# Estimates from a network trained on simulations (not calculations)

orthorhombic ZnCo2Sm6 (Immm); ML-r2SCAN (remark: 4f moments left out); log moment slope with log volume: 4.4
orthorhombic NiNb4Ta5 (Pmm2); ML-r2SCAN; log moment slope with log volume: 7.1
orthorhombic V5Si (Cmmm); ML-r2SCAN; log moment slope with log volume: 10.0
tetragonal Pd5CoP (P4/mmm); ML-r2SCAN; log moment slope with log volume: 0.2